A fitted model's guesses (not calculations).

crystal & method & remark & electron Schottky barrier [eV] \\
\hline
P213 CoSi(110) on F-43m TiCoSb(110) & ML-r2SCAN+rVV10 with HSE06 band edges & this method failed a lab check & 0.5 \\
I4/mmm TiAl3(101) on Pnma CaTiO3(001) & ML-r2SCAN+rVV10 with HSE06 band edges & this method failed a lab check & 0.2 \\
Fm-3m YSb(100) on P21/c HfO2(11-1) & ML-r2SCAN+rVV10 with HSE06 band edges & this method failed a lab check & 1.4 \\
film of TaS2(0001) on KCl(100) & ML-r2SCAN+rVV10 with HSE06 band edges & this method failed a lab check & 5.1 \\